Estimates for ideal, clean interfaces

surrogate r2SCAN+rVV10 gives CoAl(110) on BaO-ended BaZrO3(001) (cubic perovskite structure) (remark: this method failed a lab check: a work of adhesion's change between two substrates) a W<sub>sep</sub> of 0.83 J/m2.
surrogate r2SCAN+rVV10 predicts that Cu<sub>3</sub>Au(111) on top of MgCO<sub>3</sub>(10−14) (remark: this method failed a lab check: a work of adhesion's change between two substrates) has a W<sub>sep</sub> of 0.49 J/m2.